Neural-network predictions for real and hypothetical materials:

| compound | space group | functional | conduction-band spin-splitting constant α [eV Å] |
|---|---|---|---|
| Ge3KP3 | C2/m, no. 12 | ML-r²SCAN with spin–orbit coupling | 0.0000 |